These notes report only estimates from a machine-learned model of what the named methods would give, not calculations or measurements. Some random noise has been added.

For the relaxed film-substrate work of separation of a layer of In(101) on a substrate of MnP-type NiSi(011) with a sheet density of 3.0e14 Cl atoms per cm² sandwiched between them (remark: this method has passed no lab check, and failed one on pairs that react), surrogate r2SCAN+rVV10 yields 1.41 J/m2.
Surrogate r2SCAN | an overlayer of Ag(001) on tetragonal zirconia-type ZrO2(001) with 1.5 atoms/nm² of Cl at the buried interface (remark: not checked against measurements) | impurity-modified work of separation | about 0.2 J/m²
Within the surrogate r2SCAN approximation, the relaxed adhesion energy (work per area to split the interface, minimized over which surface keeps the impurity) for the Ag(001)/rutile-type MgF2(100) interface with a sheet density of 3.6e14 F atoms per cm² (remark: not checked against measurements) takes the value 0.71 J/m².
In this work, the relaxed adhesion energy (work per area to split the interface, minimized over which surface keeps the impurity) for In(101) on ζ-Fe2N-type Mo2C(111) with 1.1e15 H atoms per square centimetre where the two meet (remark: not checked against measurements) at the surrogate r2SCAN level is 0.7 J/m².
Applied to Au(001) on PtCoO2(01-12) (delafossite structure) with 2.3e14 atoms/cm² of H between them (remark: this method has passed no lab check, and failed one on pairs that react), surrogate r2SCAN+rVV10 gives the relaxed work of separation (impurity left on the energetically preferred surface) as 1.7 J/m².
For Pd(001) bonded to In2O3(110) (bixbyite structure) with O at a coverage of 1.11 ML in between (remark: not checked against measurements), we find the surrogate r2SCAN work of separation (relaxed separated slabs minus the joined interface, per unit area, with the impurity on its preferred side) to be 0.2 J/m².
For reference, the surrogate r2SCAN+rVV10 relaxed separation work for a film of Fe(110) on rock salt-type NaCl(110) with N at 3.0 atoms per nm² at the interface (remark: this method failed a lab check: a work of adhesion's change between two substrates) is 0.8 J/m².
Turning to Nb(110)/TiAl-ended antiperovskite-type Ti3AlC(111) with C at 8.9 atoms per nm² between film and substrate (remark: this method has passed no lab check, and failed one on pairs that react), the surrogate r2SCAN+rVV10 interfacial work of separation amounts to 5.2 J/m2.
What does surrogate r2SCAN+rVV10 give for the work of adhesion (energy per area to part the interface into relaxed surfaces, leaving the impurity where the energy is lower) of the interface between La(111) and CrB-type VB(101) containing Cl impurities at 3.9e14 cm⁻² (remark: this method has passed no lab check, and failed one on pairs that react)? 2.02 J/m².
Evaluating the impurity-modified work of separation for a layer of Ir(001) on a substrate of lithium metasilicate-type Li2SiO3(100) with an amount of N equivalent to 0.85 ML sandwiched between them (remark: this method failed a lab check: a work of adhesion's change between two substrates) with surrogate r2SCAN+rVV10 gives 0.30 J/m2.
With surrogate r2SCAN+rVV10, the separation energy per unit area (after relaxation, impurity kept on the side that minimizes the energy) for W(110)/SiO2(111) (α-cristobalite structure) with 2.9 atoms/nm² of P between film and substrate (remark: this method failed a lab check: a work of adhesion's change between two substrates) is 0.56 J/m².
In surrogate r2SCAN+rVV10, the work of separation after relaxation associated with the Sn(100)-on-LaGaO3(120) (orthorhombic perovskite structure) interface carrying 1.25 ML of F (remark: this method failed a lab check: a work of adhesion's change between two substrates) is 1.1 J/m².
In the surrogate r2SCAN+rVV10 description of Tl(0001) in contact with antifluorite-type Na2O(111) across an interface containing 12.1 atoms of C per square nanometre (remark: this method failed a lab check: a work of adhesion's change between two substrates), the relaxed work of adhesion is about 0.4 J/m².
Surrogate r2SCAN+rVV10 puts the relaxed separation energy per unit area for Co(0001) in contact with baddeleyite-type HfO2(111) across an interface containing 12.3 atoms/nm² of Cl (remark: this method failed a lab check: a work of adhesion's change between two substrates) at 0.69 J/m2.
With the surrogate r2SCAN+rVV10 functional, the interfacial work of separation for a film of CuAu(101) on Ta2C(01-11) (anti-CdI2 structure) with Cl at 13.4 atoms per nm² at the interface (remark: this method has passed no lab check, and failed one on pairs that react) works out to 1.57 J/m².
If surrogate r2SCAN is used for the Al(111)-on-TiSi-ended Mn5Si3-type Ti5Si3(0001) interface carrying N at 1/4 monolayer coverage (remark: not checked against measurements), the resulting relaxed separation energy per unit area is about 2.12 J/m2.
